Surrogate-model predictions

Task: estimate the ML-HSE result for a complex of a La dopant on a Hf site and a Ga dopant on a Hf site in HZO (HfZrO$_4$) (Pc, No. 7) (an ordered alloy).
Answer: binding energy (positive if they attract) (Ga_Hf(-1) + La_Hf(-1) → Ga_Hf–La_Hf(-2)) 0.13 eV

Q: What does ML-estimated HSE give for a complex of a Se dopant on an As site and a Li dopant on a Ga site in gallium arsenide (GaAs) (remark: shallow levels aren't counted)?
A: The transition level above valence band (0/-1) is 0.04 eV.

Q: What does ML-estimated HSE give for interstitial Mn next to interstitial N in diamond cubic Si (Fd-3m)?
A: The binding energy (positive if they attract) (Fermi level at mid-gap) is 2.12 eV.

Task: estimate the ML-estimated HSE result for Zr on Mo's site next to a vacancy of Mo in 2H-MoS2 (P63/mmc).
Answer: binding energy (positive if they attract) (Fermi level at the conduction band's bottom) -0.68 eV